# A fitted model's guesses for known or invented materials (not first-principles results)

ML-r2SCAN run on Ba3CaN2Br2 (space group Cm), (010) surface finished: γ_surf = 0.5 J/m²
ML-r2SCAN run on Y3Ga3Si2 (space group Cmcm, #63) finished: Drude plasma energy ħΩ_p = 3.1 eV